Learned estimates of DFT results (not calculations):

ML-r²SCAN+rVV10 with HSE06 band edges run on Ti(0001) coating on AlF₃(112̄0) (rhombohedral trifluoride structure) finished: electron barrier height = 3.1 eV